Machine-learning estimates, not calculations

formula  space group  system  functional  remark  result
2H-MoS2  P63/mmc  O on S's site next to interstitial vanadium (V, which isn't a vacancy)  ML-HSE06  shallow levels aren't counted  transition level above valence band (+2/+1) 0.82 eV
rhombohedral LaAlO3  -  Zr on the Al sublattice with W at a site normally held by Al as its nearest neighbour  surrogate HSE06  shallow levels aren't counted  transition level above valence band (+2/+1) 4.36 eV
beta-Ga2O3  -  nearest-neighbor pair of a Li_i interstitial and an extra, interstitial Fe atom  surrogate HSE06  shallow levels aren't counted  transition level above valence band (+2/+1) 3.29 eV
monoclinic ZrO2  -  F_O-W_Zr complex  estimated HSE06  shallow levels aren't counted  energy of the +3/+2 transition above the valence band top 2.74 eV
α-quartz SiO2  -  nearest-neighbour configuration of substitutional Ge on the Si site and Si at an interstitial site  surrogate HSE06  shallow levels aren't counted  transition level above valence band (-1/-2) 7.39 eV
4H-SiC  -  In in place of one C atom next to a missing Si atom  ML-predicted HSE06  shallow levels aren't counted  transition level above valence band (+2/+1) 0.15 eV
zinc-blende SiGe  -  Ni_i interstitial paired with a Ni interstitial, an ordered alloy  ML-estimated HSE06  shallow levels aren't counted  +1/0 level, VBM-referenced 0.07 eV
zinc-blende BAs  -  Hf on B's site next to interstitial Cr  ML-estimated HSE06  shallow levels aren't counted  location of ε(+2/+1) above the valence band edge 0.59 eV
HfZrO4  Pc  W_Hf substitutional defect and a single Co interstitial side by side, an ordered alloy  surrogate HSE06  shallow levels aren't counted  -1/-2 level relative to the VBM 4.79 eV
monoclinic HfO2  -  nearest-neighbor pair of lutetium substituting for hafnium and an As_O substitution  ML-predicted HSE06  shallow levels aren't counted  thermodynamic +1/0 level above the valence band 2.45 eV
α-SnO  P4/nmm, #129  complex of a titanium-for-tin substitution and an interstitial vanadium atom  ML-predicted HSE  shallow levels aren't counted  (2+/+) double donor level above the valence band 0.52 eV
h-BN  -  Ba substituting for B with the La_B substitutional defect as its nearest neighbour  ML-HSE06  shallow levels aren't counted  energy of the +1/0 transition above the valence band top 2.03 eV